Wherever a method is named below, the value is a machine-learned estimate of what it would give, not a calculation or measurement. Some random noise has been added.

For the interstitial detachment energy (cost of moving the added interstitial far from the cluster, all species neutral) of the defect in diamond cubic Si (Fd-3m) made by adding F at an interstitial site to the dopant-decorated vacancy Te2V, ML-HSE yields 2.6 eV.
Based on ML-HSE, the E_bind (positive means attraction) for neutral defects for Be on Ge's site next to Fe on Ge's site in zinc-blende SiGe (F-43m, an ordered alloy) is estimated at 0.25 eV.
Entry for the complex formed by In at the Ge position and Ga at the Si position in zinc-blende SiGe (ordered alloy): ML-HSE E_bind for neutral defects (positive = bound) = about 0.1 eV.
The predicted E_bind for neutral defects (positive means attraction) for Be on Ge's site next to Cr on Ge's site in zinc-blende SiGe (F-43m, an ordered alloy), using ML-HSE, is 0.56 eV.
If ML-HSE is used for interstitial iron neighboring copper incorporated on the germanium sublattice (Feᵢ–Cu_Ge) in zinc-blende Si₀.₅Ge₀.₅ (ordered alloy phase), the resulting complex binding energy (neutral pair from neutral constituents, positive if bound) is 1.5 eV.
Turning to the dopant-decorated vacancy BeZn3V in Si-I, the ML-HSE total binding energy (neutral cluster relative to all its separate neutral parts, positive if bound) amounts to 6.7 eV.
The ML-HSE value of the incremental interstitial binding energy for a single SnV defect in diamond-cubic Ge after capturing interstitial Au (remark: all defects neutral) is 3.91 eV.
The ML-HSE pairing energy (neutral defects, positive if bound) for Ta on Ge's site next to interstitial Ag in diamond-cubic Ge (Fd-3m) is 0.49 eV.
In this work, the E_bind (neutral defects, positive if bound) for the (Ru(Ge) + Ru(Ge)) complex in zinc-blende Si0.5Ge0.5 (an ordered alloy) at the ML-HSE level is -0.1 eV.
Within ML-HSE, the interstitial binding energy (relative to the existing neutral cluster and a distant neutral interstitial, positive if bound) for the defect in diamond cubic Si (Fd-3m) made by adding the F interstitial to a vacancy with two Zn on neighbouring lattice sites comes to 2.91 eV.
Checked the ML-HSE incremental binding energy (separate cluster and interstitial minus the combined complex, all neutral) for the complex formed when an extra O atom between lattice sites joins the vacancy-centred Si4V cluster in α-germanium and got 2.99 eV.
[ML-HSE] The pairing energy for neutral pair from neutral constituents (positive if bound) for interstitial Fe next to interstitial Pt in diamond cubic Si (Fd-3m) is 1.0 eV.
